One yttrium and one tellurium atom with their lattice sites swapped in Ca<sub>4</sub>Y<sub>3</sub>ScTe<sub>12</sub>Au<sub>4</sub> [P2<sub>1</sub>] (charge: 0) was studied in ML-r2SCAN meta-GGA, where its antisite pair formation energy (nearby sites) equals 4.80 eV.